Surrogate-model predictions for real and hypothetical materials (not simulated directly):

We ran ML-r2SCAN meta-GGA on BaCu2Ag9O4 (space group No. 21) and found that its ΔHf is -0.5 eV atom⁻¹.
We ran ML-r2SCAN meta-GGA on Sc2Mn3Co (space group C2/m) and found that its ΔHf is -0.1 eV atom⁻¹.